Sn2Ni2TaY (Pmn21, No. 31)
functional: ML-r2SCAN
largest clamped film e31f: 0.327 C/m²

RbAcSeS (R3m)
functional: ML-r2SCAN+rVV10 and r2SCAN
largest clamped film e31f: 0.113 C/m²

BeSe (R3m)
functional: ML-r2SCAN
largest clamped film e31f: 0.275 C/m²

MoZnBa2N4 (I-42m, No. 121)
functional: ML-r2SCAN
largest clamped film e31f: 0.79 C/m²

WBe3N4 (I-42m, No. 121)
functional: ML-r2SCAN
largest clamped film e31f: 0.294 C/m²

PbMgAg2S4 (I-4, No. 82)
functional: ML-r2SCAN
largest clamped film e31f: 0.47 C/m²

MoNiTeO6 (P21212, No. 18)
functional: ML-r2SCAN+U+rVV10 and HSE06
largest clamped film e31f: 0.287 C/m²

Al2HgS4 (I-4, No. 82)
functional: ML-r2SCAN
largest clamped film e31f: 0.39 C/m²

Ba3FeGeS7 (P63)
functional: ML-r2SCAN
largest clamped film e31f: 0.57 C/m²

SnSrSi3O9 (P-6c2, No. 188)
functional: ML-r2SCAN
largest clamped film e31f: 0.128 C/m²

BiAl2As (I-42d, No. 122)
functional: ML-r2SCAN+rVV10 and r2SCAN
largest clamped film e31f: 0.135 C/m²

K3Sb3O12La2 (P31m, No. 157)
functional: ML-r2SCAN
largest clamped film e31f: 0.353 C/m²